ML-r2SCAN meta-GGA predicts that Be4O13P6 [I-43m] (temperature: 300) has a mean lattice thermal conductivity with one isotope of each element at 300 K by the Boltzmann equation in r2SCAN of 12.7 W/(m K).
ML-r2SCAN+rVV10 gives As4Be2GeSi [I-4] (at 300 K) an isotopically pure lattice thermal conductivity of 68 W/(m K).
ML-r2SCAN meta-GGA gives Ca2O6RhZn [P21/c] (temperature: 300) a mean lattice thermal conductivity with one isotope of each element at 300 K by the Boltzmann equation in r2SCAN of 3.7 W/(m K).
ML-r2SCAN meta-GGA predicts that Hf3MoN6 [Cmme] (at 300 K) has an isotopically pure lattice thermal conductivity of 8.0 W/(m K).